Estimated by a model fitted to DFT

{"formula": "polar orthorhombic HfO₂", "case": "migration of the As_Hf–V_Hf pair, q=-3", "xc": "estimated r2SCAN", "migration barrier [eV]": 2.75}
{"formula": "fluorite-type CaF₂", "case": "Si hopping between interstitial positions, q=0", "xc": "surrogate r2SCAN", "migration barrier [eV]": 0.85}
{"formula": "bixbyite Y₂O₃", "case": "Cu hopping between interstitial positions, q=+2", "xc": "surrogate r2SCAN", "migration barrier [eV]": 0.89}
{"formula": "fluorite-type NiSi₂", "case": "migration of the Ag_Si–V_Si pair", "xc": "surrogate r2SCAN", "migration barrier [eV]": 1.9}